ML estimates for real and hypothetical materials.

## AlInAsAuS4 (I41/a, tetragonal)
ML-r2SCAN+rVV10 results
effective mass of a hole (m*_h): 1.74 mₑ

## Tl2Ti5O11 (C2/m)
ML-r2SCAN+U results
effective mass of a hole (m*_h): 4.1 mₑ

## Cs2BaO2 (C2/c, monoclinic)
ML-r2SCAN+U results
effective mass of a hole (m*_h): 3.4 mₑ

## CsRb4ZnSnGe2Cl13 (P1, triclinic)
ML-r2SCAN+rVV10 results
effective mass of a hole (m*_h): 1.10 mₑ

## BaThN2 (P63/mmc, hexagonal)
ML-r²SCAN results
effective mass of a hole (m*_h): 0.79 mₑ

## Ba2Sr4As3F3 (P1)
ML-r²SCAN results
effective mass of a hole (m*_h): 1.48 mₑ

## MgNiPdO4 (Imma, orthorhombic)
ML-r2SCAN+U results
effective mass of a hole (m*_h): 2.16 mₑ

## C26H20B2F2N4O4 (P-1, triclinic)
ML-r2SCAN+rVV10 results
effective mass of a hole (m*_h): 6.1 mₑ

## K2Ag2US4 (C2/m, monoclinic)
ML-r2SCAN+rVV10 results
effective mass of a hole (m*_h): 2.33 mₑ

## LiCaIn9O15 (R3c, rhombohedral)
ML-r²SCAN results
effective mass of a hole (m*_h): 6.1 mₑ

## Cs4Sn2Se3O3 (Aem2, orthorhombic)
ML-r2SCAN+rVV10 results
effective mass of a hole (m*_h): 4.6 mₑ

## Ba10Sc2Ge3O16 (Pnma)
ML-r2SCAN+U results
effective mass of a hole (m*_h): 4.3 mₑ